Approximate values from a learned model for materials that may not exist

At the ML-r2SCAN+rVV10 with HSE06 band edges level, V(110) on BeAl2O4(100) (olivine structure) shows an electron barrier height of 4.19 eV.
According to ML-r2SCAN+rVV10 with HSE06 band edges, W (110) on Sn-ended CaSnO₃ (010) has an electron barrier height of 0.81 eV.
According to ML-r2SCAN+rVV10 with HSE06 band edges, Pb (001) on Sr-ended SrZrO₃ (101) has an electron barrier height of 2.13 eV.
At the ML-r2SCAN+rVV10 with HSE06 band edges level, K (110) on SnO₂ (101) shows an electron barrier height of -0.54 eV.
At the ML-r2SCAN+rVV10 with HSE06 band edges level, Mg(0001) on Ti-ended CaTiO3(010) (orthorhombic perovskite structure) shows an electron barrier height of 0.07 eV.
At the ML-r2SCAN+rVV10 with HSE06 band edges level, NiAl(110) on CdF2(111) (fluorite structure) shows an electron barrier height of 0.18 eV.
According to ML-r2SCAN+rVV10 with HSE06 band edges, CoAl (110) on diamond-type C (110) has an electron barrier height of 4.13 eV.
According to ML-r2SCAN+rVV10 with HSE06 band edges, Al (001) on LiCl (110) has an electron barrier height of 3.80 eV.
At the ML-r2SCAN+rVV10 with HSE06 band edges level, CuAu (101) on β-silicon nitride-type Si₃N₄ (101̄0) shows an electron barrier height of 3.92 eV.
At the ML-r2SCAN+rVV10 with HSE06 band edges level, Cu (001) on LaGaO₃ (100) shows an electron barrier height of 1.97 eV.
According to ML-r2SCAN+rVV10 with HSE06 band edges, Pt (111) on Na₂O (110) has an electron barrier height of 1.41 eV.
According to ML-r2SCAN+rVV10 with HSE06 band edges, Bi (0001) on Al-ended LiAlO₂ (101) has an electron barrier height of 3.04 eV.